{"formula": "Ta6W7InSi2", "sg": "P4/mmm", "xc": "ML-DFT-r2SCAN", "formation energy [eV/atom]": -0.1}
{"formula": "orthorhombic Mg5Al6O14", "sg": "#51", "xc": "ML-DFT-PBEsol", "formation energy [eV/atom]": -3.0}
{"formula": "tetragonal Fe2Ge2Si", "sg": "#123", "xc": "ML-DFT-r2SCAN", "formation energy [eV/atom]": 0.1}
{"formula": "ScSbTe3", "sg": "Cmcm", "xc": "ML-r2SCAN+rVV10", "formation energy [eV/atom]": -0.7}
{"formula": "monoclinic SrNb6O16", "sg": "#8", "xc": "ML-r2SCANh", "formation energy [eV/atom]": -3.0}
{"formula": "orthorhombic Ra2AsF", "sg": "#65", "xc": "ML-DFT-r2SCAN", "formation energy [eV/atom]": -2.2}
{"formula": "orthorhombic Ca3NdTi2CrGeO12", "sg": "#55", "xc": "ML-DFT-r2SCAN", "formation energy [eV/atom]": -3.2}
{"formula": "hexagonal Zr3AgTe3Pt2", "sg": "#189", "xc": "ML-DFT-PBEsol", "formation energy [eV/atom]": -0.7}
{"formula": "hexagonal LiCu2Si3As3P20", "sg": "#176", "xc": "ML-r2SCAN+rVV10", "formation energy [eV/atom]": -0.1}
{"formula": "Zn3FeNi2Pt13", "sg": "P2", "xc": "ML-DFT-r2SCAN", "formation energy [eV/atom]": -0.3}
{"formula": "rhombohedral C6H12PON3", "sg": "#160", "xc": "ML-r2SCAN+rVV10", "formation energy [eV/atom]": -0.2}
{"formula": "triclinic Au20Al19Sb3As20S18", "sg": "#2", "xc": "ML-r2SCANh", "formation energy [eV/atom]": -0.6}